amorphous Sb12As15Te73; an ML model of a learned potential; mass density ρ_m 5.84 g/cm^3
AlTaSiOx glass (Al:Ta:Si = 39:33:28); an ML model of a learned potential; mass density ρ_m 4.22 g/cm^3
Ge–As–Se–S glass (10 at.% Ge, 11 at.% As, 69 at.% Se and 10 at.% S); an ML model of a learned potential; mass density ρ_m 3.87 g/cm^3
amorphous Si69Ti22Y9 oxynitride with 6% N; an ML model of a learned potential; mass density ρ_m 2.76 g/cm^3
Ge–As–Sb–Se glass (10 at.% Ge, 49 at.% As, 26 at.% Sb and 15 at.% Se); an ML model of a learned potential; mass density ρ_m 5.16 g/cm^3
amorphous Ta58Si25Sc17 oxide; an ML model of a learned potential; mass density ρ_m 5.38 g/cm^3
amorphous Ga71Al29 oxynitride with 14% N; an ML model of a learned potential; mass density ρ_m 3.97 g/cm^3
amorphous Ge oxynitride with 32% N; an ML model of a learned potential; mass density ρ_m 3.80 g/cm^3
amorphous Ge29Sb9S33Se29; an ML model of a learned potential; mass density ρ_m 3.76 g/cm^3
LaAlSiOx glass (La:Al:Si = 52:28:20); an ML model of a learned potential; mass density ρ_m 4.80 g/cm^3
Ge–As–Te–S glass (15 at.% Ge, 33 at.% As, 28 at.% Te and 24 at.% S); an ML model of a learned potential; mass density ρ_m 4.33 g/cm^3
Ga–Ge–Te–S glass (25 at.% Ga, 21 at.% Ge, 17 at.% Te and 37 at.% S); an ML model of a learned potential; mass density ρ_m 4.12 g/cm^3
Ge-Ta-O-N glass (cation ratio Ge:Ta = 73:27, N/(N+O) = 0.14); an ML model of a learned potential; mass density ρ_m 4.62 g/cm^3
amorphous As44Si17Sb5S29Se5; an ML model of a learned potential; mass density ρ_m 3.27 g/cm^3
Si-Ta-O-N glass (cation ratio Si:Ta = 80:20, N/(N+O) = 0.26); an ML model of a learned potential; mass density ρ_m 3.59 g/cm^3
SiSe glass (atomic ratio Si:Se = 10:90); an ML model of a learned potential; mass density ρ_m 3.78 g/cm^3